ML-HSE gives Co2Ni8Ge [No. 12] a predicted band gap of 0.0 eV. ML-HSE predicts that MoBO4 [No. 141] has a predicted band gap of 1.8 eV. ML-HSE predicts that BaAlV2O8 [No. 164] has a predicted band gap of 0.0 eV. ML-HSE gives CsMoHP2O9 [No. 1] a predicted band gap of 3.3 eV. ML-HSE predicts that AgNbO3 [No. 57] has a predicted band gap of 3.0 eV. ML-HSE predicts that K4ZnAs2 [No. 63] has a predicted band gap of 1.3 eV. ML-HSE predicts that Ba2In2Si3O10S [Pca21] has a predicted band gap of 4.1 eV. ML-HSE predicts that Na2La2HfSe6 [P1] has a predicted band gap of 2.4 eV. ML-HSE gives SrLaAuSe2S [No. 63] a predicted band gap of 2.2 eV. ML-HSE gives La2NiSnO6 [No. 14] a predicted band gap of 4.8 eV. ML-HSE predicts that Cs4LaCe3S8 [No. 166] has a predicted band gap of 2.8 eV. ML-evGW0 gives HgSn7(SCO)8F8 [Cm] a predicted band gap of 4.5 eV. ML-DD-r2SCANH with spin-orbit coupling predicts that Tl9GaTi3O12 [No. 1] has a predicted band gap of 2.9 eV. ML-HSE gives Li9CoSi6O18 [No. 146] a predicted band gap of 4.4 eV. ML-HSE predicts that Zr5O2N [No. 15] has a predicted band gap of 0.0 eV. ML-HSE predicts that K2ScPuSe4 [P2/m] has a predicted band gap of 2.0 eV. ML-HSE gives C8H2O4F4·2H2O [No. 14] a predicted band gap of 4.7 eV. ML-HSE predicts that Rb2ZnGeSe4 [No. 121] has a predicted band gap of 2.7 eV. ML-HSE predicts that Ge3As2S6 [No. 166] has a predicted band gap of 0.6 eV. ML-HSE predicts that RbBiSe2 [No. 2] has a predicted band gap of 2.0 eV. ML-HSE gives S4N4 [No. 121] a predicted band gap of 3.2 eV. ML-HSE gives Tl3InBr4 [No. 139] a predicted band gap of 1.9 eV. ML-PBE0 gives H2C2BrO2 [No. 8] a predicted band gap of 5.0 eV. ML-HSE gives RbMg2P3O10 [No. 60] a predicted band gap of 7.1 eV.